Estimates for ideal, clean interfaces

At the surrogate r²SCAN+rVV10 level, Sr(111) on MgF2(110) (rutile structure) (remark: this method failed a lab check: a work of adhesion's change between two substrates) shows a work of separation of 0.5 J/m².
At the surrogate r²SCAN+rVV10 level, MgCu2-type YPt2(110) on top of rhombohedral perovskite LaCuO3(11-20) shows a work of separation of 3.8 J/m².
At the surrogate r²SCAN+rVV10 level, cubic Ca(110) on top of tetragonal BaWO4(001) (remark: this method failed a lab check: work of separation) shows a work of separation of 0.8 J/m².
According to surrogate r²SCAN+rVV10, tetragonal Nb3Si2(100) on top of cubic BAs(110) (remark: this method failed a lab check: work of separation) has a work of separation of 2.4 J/m².
According to surrogate r²SCAN+rVV10, cubic ScSe(100) on top of orthorhombic PtSi(011) has a work of separation of 1.8 J/m².
At the surrogate r²SCAN+rVV10 level, F-43m AlP(100) on I-42d ZnSiAs2(100) shows a work of separation of 1.8 J/m².
According to surrogate r²SCAN+rVV10, cubic Co2MnGa(110) on top of monoclinic Ga2O3(100) (remark: this method failed a lab check: work of separation) has a work of separation of 1.2 J/m².
According to surrogate r²SCAN+rVV10, Li(110) in contact with Ti-terminated Ti2AlN(0001) (remark: this method has passed no lab check, and failed one on pairs that react) has a work of separation of 2.3 J/m².